FeReSbO6 in P-31c (at 300 K) was studied in ML-r²SCAN+U, where its lattice thermal conductivity without isotope scattering equals 8.4 W/mK.
LaZnAsO in R-3m was studied in ML-r2SCAN meta-GGA, where its shear modulus G equals 47.6 GPa.
NiMo2O7 in P-1 was studied in ML-r²SCAN+U, where its shear modulus G equals 48.3 GPa.
Within ML-r²SCAN+U, Na2Fe7Ge4RuO22 in P-1 is found to have a shear modulus G of 52 GPa.
Within ML-r²SCAN+rVV10, InTlTa2S8 in Fmm2 is found to have an electron band mass of 0.87 m₀.
SrLaMnVO6 in Pc (at 300 K) was studied in ML-r²SCAN+U, where its lattice thermal conductivity without isotope scattering equals 2.80 W/mK.
Within ML-r2SCAN meta-GGA, non-crystalline La32Te68 (remark: a learned potential made the glass) is found to have a low-frequency dielectric constant of 25.6.
Within ML-r²SCAN+rVV10 with HSE06 band edges, 1L GaTe on a Ti3C2Cl2 electrode (remark: this method failed a lab check) is found to have an n-SBH of 1.04 eV.